Approximate values: calculated results with some random noise added.

Question: For a strontium substitutional on hafnium neighboring a carbon substitutional on oxygen in ferroelectric orthorhombic hafnium(IV) oxide (remark: C_O–Sr_Hf(+5) has rearranged away from the named sites; C_O–Sr_Hf(+5) may not be converged; C_O–Sr_Hf(+4) has rearranged away from the named sites; C_O–Sr_Hf(+4) may not be converged), what is the transition level (5+/4+) above E<sub>v</sub> in approximate r2SCAN meta-GGA? Answer: about -0.58 eV.
With exchange and correlation described by approximate r2SCAN meta-GGA, the acceptor level (0/−) above E<sub>v</sub> for a vacancy on the gallium sublattice neighboring an oxygen substitutional on arsenic in GaAs (gallium monoarsenide) is about -0.1 eV.
The approximate PBE0 functional places the transition level (−/3−) above E<sub>v</sub> for an oxygen substitutional on nitrogen neighboring a magnesium substitutional on silicon in beta-trisilicon tetranitride (remark: the host may rearrange around Mg_Si–O_N(-3)) at 5.64 eV.
Modelling a silicon substitutional on aluminum neighboring a carbon substitutional on aluminum in alpha-aluminum(III) oxide (remark: C_Al–Si_Al(-2) has rearranged away from the named sites; the host may rearrange around C_Al–Si_Al(-2)) with approximate PBE0, one finds that the double acceptor level (−/2−) above E<sub>v</sub> is about 6.06 eV.
For a silicon substitutional on yttrium neighboring a nitrogen substitutional on oxygen in cubic yttrium sesquioxide, the approximate HSE06 hybrid DFT transition level (0/2−) above E<sub>v</sub> is about 4.63 eV.
Approximate HSE06 hybrid DFT puts the donor level (+/0) above E<sub>v</sub> for a copper interstitial defect neighboring an aluminum substitutional on silicon in alpha-quartz silicon(IV) oxide (P3<sub>2</sub>21) at 3.0 eV.
We report the approximate r2SCAN meta-GGA transition level (+/−) above E<sub>v</sub> for a carbon substitutional on oxygen neighboring a carbon substitutional on oxygen in monoclinic gallium sesquioxide as about 1.9 eV.
Here the acceptor level (0/−) above E<sub>v</sub> for a vacancy on the arsenic sublattice in cubic boron monoarsenide (F-43m) (remark: v_As(0) can rearrange into a lower defect; v_As(-1) can rearrange into a lower defect) is given by approximate r2SCAN meta-GGA as about 0.40 eV.
Within approximate r2SCAN meta-GGA, the double donor level (2+/+) above E<sub>v</sub> for a carbon substitutional on oxygen neighboring a carbon substitutional on oxygen in β-gallium sesquioxide (C2/m) comes to about 2.22 eV.
